Surrogate-model predictions

- HfZrO4 (HZO) (Pc), (W_Hf–Al_Hf) defect complex, alloy with ordered site occupancy: ML-estimated HSE binding energy (positive if they attract) (between neutral defects) 2.77 eV
- hexagonal gallium nitride, (Cu_i–Cl_N) defect complex: ML-HSE binding energy (positive if they attract) (Cl_N(+2) + Cu_i(+1) → Cl_N–Cu_i(+3)) -0.76 eV
- m-zirconia, (W_Zr–Nb_Zr) defect complex: ML-estimated HSE (remark: shallow levels aren't counted) transition level above valence band (+2/+1) 3.35 eV
- zinc-blende aluminum arsenide, (Si_Al–Ga_Al) defect complex: ML-predicted HSE binding energy (positive if they attract) (Ga_Al(0) + Si_Al(+1) → Ga_Al–Si_Al(+1)) 0.03 eV
- CdTe (F-43m), Ru migration by the interstitial mechanism, zinc-blende, charge +4: surrogate HSE migration barrier 1.4 eV
- zinc-blende gallium antimonide, (V_Sb–Cd_Ga) defect complex: estimated HSE binding energy (positive if they attract) (Cd_Ga(-1) + v_Sb(+1) + 2 h⁺ → Cd_Ga–v_Sb(+2)) 0.89 eV
- InGaZnO4 (P2/m), Ag on In's site next to S on O's site, an ordered alloy: ML-estimated HSE binding energy (positive if they attract) (Fermi level at the valence band's top) 2.7 eV
- bixbyite In2O3 (Ia-3), Be on In's site next to Cl on O's site: ML-predicted HSE binding energy (positive if they attract) (Be_In(+1) + Cl_O(+1) → Be_In–Cl_O(+2)) 0.54 eV